Estimates, from a fitted model

For each compound: ML-estimated band gap E_g [electron volts]; ML-estimated volume per atom [Å³]
KSb(FS3)2 2.33, 23.5
Cd3Cs6Se24Si10Te2 2.60, 30.7
Na3Cu0.3Ag0.7S2 2.61, 22.7
Zn0.03Cd0.97S 2.45, 24.9
PPtS 1.22, 17.02
AlAs0.52Sb0.48 1.68, 25.5
Zn2N0.9O0.1Cl 3.19, 16.88
Mn0.4In2.6O4 2.58, 13.18
Ce8Bi2S15 1.37, 24.6
KAg3S2 1.29, 22.2
NdV(TeO4)2 2.70, 14.33
FeAgS0.8Se1.2 0.49, 22.0
hexagonal Nb3CrBr6 (#182) 0.65, 24.3
K2InSb2Se7 (C2/m) 1.55, 30.0
HoRbTe2 2.38, 36.5
TbIn3MoO9 3.02, 12.53